Estimated by a model fitted to DFT

| Crystal | Space group | Case | Functional | Result |
|---|---|---|---|---|
| monoclinic hafnium dioxide | P2₁/c, #14 | vanadium at an interstitial site neighboring a Zr-for-Hf substitution | surrogate HSE06 | complex binding energy (energy cost of separating the pair) for Zr_Hf⁰ + vanadiumᵢ⁻¹ -> (Zr_Hf–vanadiumᵢ)⁻¹ 0.21 eV |
| monoclinic zirconium oxide | - | diffusion of the As_O-V_O complex, -1 charge state | ML-r2SCAN | migration barrier 2.86 eV |
| 2H-WSe2 | P63/mmc | O on Se's site next to interstitial Mn | ML-estimated HSE06 | complex binding energy (energy cost of separating the pair) for O_Se⁰ + Mnᵢ⁺³ -> (O_Se–Mnᵢ)⁺³ 0.01 eV |
| tetragonal rutile stannic oxide | - | Mg–C defect pair (Mg_Sn–C_O) | ML-predicted HSE06 | complex binding energy (energy cost of separating the pair) for neutral defects 5.79 eV |
| diamond cubic elemental silicon | - | vanadium substitutional neighboring a Bi substitutional | estimated HSE06 | complex binding energy (energy cost of separating the pair) for Bi_Si⁺¹ + vanadium_Si⁺¹ -> (Bi_Si–vanadium_Si)⁺² -0.05 eV |
| α-germanium | - | Zn–Zn defect pair (Zn_Ge–Zn_Ge) | ML-estimated HSE06 | complex binding energy (energy cost of separating the pair) for Zn_Ge⁻² + Zn_Ge⁻² + h⁺ -> (Zn_Ge–Zn_Ge)⁻³ -0.75 eV |
| zinc blende gallium(III) arsenide | - | diffusion of the Ta_Ga-V_Ga complex, -1 charge state | ML-predicted r2SCAN | migration barrier 2.01 eV |
| InGaZnO4 | P2/m | Ca on Ga's site next to interstitial Cr, an ordered alloy | ML-HSE06 | complex binding energy (energy cost of separating the pair) for Ca_Ga⁻¹ + Crᵢ⁺³ -> (Ca_Ga–Crᵢ)⁺² 1.48 eV |